crystal & method & remark & Young's modulus [GPa] \\
\hline
amorphous SiAlO$_{x}$N$_{y}$ (Si:Al = 65:35, O:N = 5:95) & ML-r2SCAN+rVV10 & a learned potential made the glass & 246 \\
amorphous Hf$_{0.58}$Ti$_{0.27}$Ta$_{0.15}$O$_{2.075}$ & ML-r2SCAN+rVV10 & a learned potential made the glass & 134 \\
amorphous Hf75N25 at 2.579 g/cm³ & ML-r2SCAN+rVV10 & a learned potential made the glass & 161 \\
amorphous P35Se65 & ML-r2SCAN+rVV10 & a learned potential made the glass & 14.5 \\
amorphous Hf30H53N17 at 1.890 g/cm³ & ML-r2SCAN+rVV10 & a learned potential made the glass & 127 \\
amorphous Al58Zr32La10 oxide & ML-r2SCAN+rVV10 & a learned potential made the glass & 133 \\
amorphous Si–C–H (37 at.% Si, 57 at.% C and 6 at.% H, density 2.924 g/cm³) & ML-r2SCAN+rVV10 & a learned potential made the glass & 322 \\
amorphous Nb55Sn38Ge7 oxide & ML-r2SCAN+rVV10 & a learned potential made the glass & 86 \\